Estimated by a model fitted to DFT

crystal  space group  case  method  result
bixbyite In2O3  Ia-3  interstitial F next to interstitial Ni  surrogate HSE06 hybrid DFT  complex binding energy (neutral pair from neutral constituents, positive if bound) 2.1 eV
monoclinic HfO2  P21/c  W on Hf's site next to interstitial Li  surrogate HSE06 hybrid DFT  complex binding energy (neutral pair from neutral constituents, positive if bound) 1.06 eV
β-Ga2O3  C2/m  La on Ga's site next to interstitial O  estimated HSE06 hybrid DFT  complex binding energy (neutral pair from neutral constituents, positive if bound) 0.44 eV
InGaZnO4 (indium gallium zinc oxide)  P2/m, no. 10  tellurium-titanium pair (Te_{O}–Ti_{In}), an ordered alloy  ML-predicted HSE06 hybrid DFT  complex binding energy (E_F at the CBM, positive if bound) 0.2 eV